Source of all values: a machine-learned model estimating the named method's output, not calculations or measurements. Some random noise has been added.

System: an interstitial W atom as a nearest neighbour of the Al interstitial in SiGe; functional: surrogate HSE06; pair binding energy (neutral charge states, negative if unbound): 1.4 eV.
The surrogate HSE06 functional places the neutral-state binding energy for germanium containing an interstitial Ni atom and Zn on the Ge sublattice as nearest neighbours at 1.3 eV.
We report the surrogate HSE06 neutral-pair binding energy (positive when the pair is more stable than its separate neutral parts) for Cu at an interstitial site as a nearest neighbour of substitutional Cd on the Ge site in SiGe, ordered as zinc blende (the real alloy is random) as 1.6 eV.
Property: binding energy (energy released when two neutral defects form a neutral pair); system: substitutional Se on the Si site and Na occupying one Ge site on neighbouring sites in SiGe (F-43m); surrogate HSE06 value: 2.8 eV.
The neutral binding energy (referenced to the two isolated neutral defects, positive if pairing is favoured) obtained with surrogate HSE06 for the 1NN complex of Fe on the Ge sublattice with a single Cu atom replacing Si in SiGe, ordered as zinc blende (the real alloy is random) is 0.6 eV.
For germanium containing a single Cu interstitial attached to a monovacancy with four Al substituted in its first shell, the interstitial trapping energy (energy before capture minus energy after, neutral charge states throughout) at the surrogate HSE06 level of theory is 1.75 eV.
Using surrogate HSE06, we find that the pair binding strength (energy by which the neutral pair lies below its separate neutral constituents) for the nearest-neighbour pair of the vanadium-on-Ge substitution and the Ag_i defect in SiGe is 1.4 eV.
Within the surrogate HSE06 approximation, the neutral-interstitial binding energy for an extra Mo atom between lattice sites held at a monovacancy with four Sn substituted in its first shell in germanium takes the value about 2.0 eV.
In this work, the pair binding energy for the nearest-neighbour pair of Ta at a site normally held by Ge and an extra Ag atom between lattice sites in Ge (Fd-3m) (remark: all defects neutral) at the surrogate HSE06 level is about 0.9 eV.
When the nearest-neighbour configuration of B substituting for Ge and a single C atom replacing Si in SiGe, ordered as zinc blende (the real alloy is random) (remark: all defects neutral) is treated with surrogate HSE06, the binding energy is -0.9 eV.
According to surrogate HSE06, the neutral binding energy (referenced to the two isolated neutral defects, positive if pairing is favoured) for the first-neighbour pair formed by vanadium occupying one Ge site and interstitial O in Ge (Fd-3m) equals about 1.8 eV.
The table lists the surrogate HSE06 overall binding energy for the dopant-decorated vacancy NZnV in silicon (remark: all defects neutral) as 4.53 eV.
Applied to germanium containing an extra O atom between lattice sites attached to a cluster of four Zn substituted next to a vacancy (remark: all defects neutral), surrogate HSE06 gives the interstitial-to-cluster binding energy as about 3.3 eV.
For the binding energy (cost of moving the two defects far apart, all species neutral) of the Co interstitial adjacent to the Ba_Ge substitutional defect in SiGe, ordered as zinc blende (the real alloy is random), surrogate HSE06 yields 2.4 eV.
Property: defect-pair binding energy (all species neutral, positive for attraction); system: a complex of Nb on the Ge sublattice and a single Ta atom replacing Ge at nearest-neighbour separation in SiGe, ordered as zinc blende (the real alloy is random); surrogate HSE06 value: 0.5 eV.
If you need the vacancy-dopant cluster binding energy (amount by which the neutral cluster lies below all its isolated neutral parts) for the vacancy-dopant cluster MgB3V in Si (Fd-3m), surrogate HSE06 gives about 3.6 eV.
